Surrogate-model predictions

A phosphorus-for-hafnium substitution adjacent to a scandium-for-hafnium substitution in baddeleyite-type HfO2 was studied in estimated HSE06 hybrid DFT (remark: shallow levels aren't counted), where its trap depth E_c − E_t (0/−2) equals 1.44 eV.
A tantalum-for-zirconium substitution adjacent to a tellurium-for-oxygen substitution in baddeleyite (ZrO2) was studied in ML-predicted HSE06 hybrid DFT (remark: shallow levels aren't counted), where its trap depth E_c − E_t (+7/+5) equals 4.68 eV.